# Machine-learning estimates for real and hypothetical materials (not simulated directly)

tetragonal Ta2Ni(101)/cubic GaAs(110) by ML-r²SCAN+rVV10 with HSE06 band edges (remark: this method failed a lab check) => Ec − EF at the interface 0.67 eV
Sc2Si (space group Pnma, #62) by ML-r²SCAN, quasi-harmonic to first order => mean linear thermal expansion coefficient at room temperature from r2SCAN 10.1 10⁻⁶/K
MoSe2 monolayer/IrTe2 by ML-r²SCAN+rVV10 => unrelaxed interfacial cleavage energy 0.32 J m-2
Ca2IrAu (space group P21/m) by ML-DFT (r2SCAN) => formation energy from the elements -0.57 eV/atom
amorphous Te68Ti17Nb15 oxide by ML-r²SCAN+rVV10 (remark: a learned potential made the glass) => per-atom formation energy -1.73 eV/atom
Cr3Zr (space group Pm-3n, #223), (110) slab by ML-DFT (r2SCAN) => work function Φ 3.78 eV
SrCaGe2N4 (space group I-4, #82) by ML-DFT (r2SCAN) => predicted energy band gap 3.16 eV
BiGa2ScO6 (space group R3, #146) by ML-r²SCAN+U and HSE06 => εs 28.6
cubic Laves phase HfMo2(110) on top of orthorhombic TcP3(100) by ML-r²SCAN+rVV10 (remark: this method failed a lab check) => work of separation 4.26 J m-2
body-centered tetragonal In(001) on top of monoclinic HfS3(001) by ML-r²SCAN+rVV10 (remark: this method failed a lab check) => work of separation 0.41 J m-2
Co2InGe (space group F-43m, #216) by ML-DFT (r2SCAN) => bare plasma frequency ωpl 4.98 eV
Ta5Si3 (space group I4/mcm, #140) by ML-DFT (r2SCAN) => mean linear CTE at room temperature 6.1 10⁻⁶/K